# Output of a DFT surrogate for materials that may not exist (not first-principles results)

* amorphous Si69Mo16Li15 oxide: ML-r2SCAN (remark: a learned potential made the glass) static dielectric constant 5.42
* Se0.54Ge0.27As0.12Sr0.07 glass: ML-r2SCAN (remark: a learned potential made the glass) static dielectric constant 11.8
* Si0.94O0.06 glass (2.329 g/cm3): ML-r2SCAN (remark: a learned potential made the glass) static dielectric constant 16.0
* amorphous Al81Li15Si4 oxide: ML-r2SCAN (remark: a learned potential made the glass) static dielectric constant 8.0
* amorphous Sn68As32 oxide: ML-r2SCAN (remark: a learned potential made the glass) static dielectric constant 12.8
* Bi0.88Zr0.12Ox glass: ML-r2SCAN (remark: a learned potential made the glass) static dielectric constant 25.8
* Se0.55Ti0.4Si0.05 glass: ML-r2SCAN (remark: a learned potential made the glass) static dielectric constant 18.7
* amorphous Si62B33Y5 oxynitride with 20% N: ML-r2SCAN (remark: a learned potential made the glass) static dielectric constant 4.91
* zirconium boron oxynitride glass (Zr0.75B0.25O1.295N0.387): ML-r2SCAN (remark: a learned potential made the glass) static dielectric constant 21.6
* silicon boron oxynitride glass (Si0.6B0.4O0.996N0.536): ML-r2SCAN (remark: a learned potential made the glass) static dielectric constant 4.68
* Ba0.49Ta0.32Bi0.19O1.58 glass: ML-r2SCAN (remark: a learned potential made the glass) static dielectric constant 15.0
* amorphous Zn50W18P18Si14 oxide: ML-r2SCAN (remark: a learned potential made the glass) static dielectric constant 8.7
* aluminum scandium hafnium oxynitride glass (Al0.56Sc0.24Hf0.2O0.702N0.598): ML-r2SCAN (remark: a learned potential made the glass) static dielectric constant 15.3
* aluminum hafnium oxynitride glass (Al0.71Hf0.29O0.739N0.604): ML-r2SCAN (remark: a learned potential made the glass) static dielectric constant 13.5
* Te0.38Ge0.31As0.24Sn0.07 glass: ML-r2SCAN (remark: a learned potential made the glass) static dielectric constant 28.7
* Ge0.59S0.23In0.18 glass: ML-r2SCAN (remark: a learned potential made the glass) static dielectric constant 26.1
* aluminum lanthanum titanium oxynitride glass (Al0.69La0.27Ti0.04O0.608N0.608): ML-r2SCAN (remark: a learned potential made the glass) static dielectric constant 15.8
* amorphous Ge28Te41S31: ML-r2SCAN (remark: a learned potential made the glass) static dielectric constant 14.9
* In0.42Sn0.38P0.2O1.89 glass: ML-r2SCAN (remark: a learned potential made the glass) static dielectric constant 12.9
* Te0.38Sn0.34Sr0.28 glass: ML-r2SCAN (remark: a learned potential made the glass) static dielectric constant 25.5
* amorphous Hf48Al24Zr14Si14 oxide: ML-r2SCAN (remark: a learned potential made the glass) static dielectric constant 14.6
* Ga0.32Ge0.28In0.25Zn0.15O1.56 glass: ML-r2SCAN (remark: a learned potential made the glass) static dielectric constant 11.9
* lanthanum tantalum oxynitride glass (La0.68Ta0.32O0.817N0.669): ML-r2SCAN (remark: a learned potential made the glass) static dielectric constant 25.7
* Al0.31Hf0.29Ti0.28Si0.12O1.85 glass: ML-r2SCAN (remark: a learned potential made the glass) static dielectric constant 14.7
* aluminum titanium silicon oxynitride glass (Al0.72Ti0.2Si0.08O1.276N0.243): ML-r2SCAN (remark: a learned potential made the glass) static dielectric constant 11.4
* Zr0.67Y0.26La0.07O1.84 glass: ML-r2SCAN (remark: a learned potential made the glass) static dielectric constant 22.8
* amorphous K79Pd21 oxide: ML-r2SCAN (remark: a learned potential made the glass) static dielectric constant 10.6
* amorphous Zn70Ga27Si3 oxide: ML-r2SCAN (remark: a learned potential made the glass) static dielectric constant 11.8
* Mg0.49Al0.39La0.12O1.25 glass: ML-r2SCAN (remark: a learned potential made the glass) static dielectric constant 11.6
* Hf0.42Ga0.29W0.29O2.15 glass: ML-r2SCAN (remark: a learned potential made the glass) static dielectric constant 12.9
* In0.52Sn0.3Hf0.18O1.74 glass: ML-r2SCAN (remark: a learned potential made the glass) static dielectric constant 16.4
* amorphous Sn32Te68: ML-r2SCAN (remark: a learned potential made the glass) static dielectric constant 41.8